Surrogate-model predictions

{"compound": "HfO2", "space_group": "Pca21, No. 29", "system": "pair made of an interstitial Co atom and an Al substitutional on Hf (Co_i–Al_Hf)", "method": "ML-HSE06", "E_b (Al_Hf^{-} + Co_i^{-} → (Al_Hf–Co_i)^{2-}, isolated defects minus complex) [eV]": 0.45}